# A fitted model's guesses for materials that may not exist (not first-principles results)

Task: estimate the ML-r²SCAN+rVV10 result for P63/mmc Co(0001) on a R-3m PtCoO2(01-12) substrate, lattice match 3.
Answer: work function of the film minus that of the substrate 0.0 eV

Task: estimate the ML-r²SCAN+rVV10 result for I41/amd Sn(100) on a P4/mmm MnAl(001) substrate.
Answer: work function of the film minus that of the substrate 0.2 eV